Estimates, from a fitted model

# ML-estimated bulk modulus [GPa]; ML-estimated elastic modulus [GPa]; ML-estimated mean atomic volume [Å³ per atom]; ML-estimated formation energy [eV/at.]; ML-estimated thermal conductivity [W/m·K]
Ir0.19Ru0.81: 322 490 13.65 -0.01 87
Hf2RuC: 200 234 15.24 -0.74 20.6
Zr2Sc2O7: 180 251 11.97 -3.79 2.49
SrZnGeO4: 86 97 14.62 -2.41 2.41
MnCs3H5: 11.4 20.1 24.1 -0.29 1.45
Au0.09Pd0.91Te2: 63 71 24.1 -0.29 15.8
ZnCl2O6: 20.9 32.7 14.31 -0.42 1.63
Te0.9Se0.1: 20.3 41.1 32.7 -0.03 1.25
Sm1.93Bi0.07Ir2O7: 199 194 12.37 -2.25 3.31
Zn3Al2Ge3O12: 172 209 10.08 -2.36 4.11
GdPd2.4Ag0.6B0.35: 129 109 16.94 -0.69 18.4
As0.7Sb0.3: 45.6 73 24.1 -0.04 6.6
MnGe2S6: 29.4 42.5 22.4 -0.53 3.23
Be4Ge2O7(OH)2: 78 149 9.44 -2.35 7.3
Er3Ta3Mo2O18: 131 152 12.56 -3.05 1.73
Cs3BO2: 19.9 19.9 28.4 -1.56 0.86